Estimates, from a fitted model

Q: What is the ML-estimated elastic constant C11 of CsPdF3 (cesium palladium fluoride)?
A: 89 GPa.
Q: What is the ML-estimated static dielectric constant of CaFe4O7 (calcium iron oxide)?
A: 16.
Q: What is the ML-estimated elastic constant C33 of GdPd2Si2C?
A: 224 GPa.
Q: What is the ML-estimated volume per atom V₀ of intermetallic ErCr4Bi8?
A: 25.0 Å³.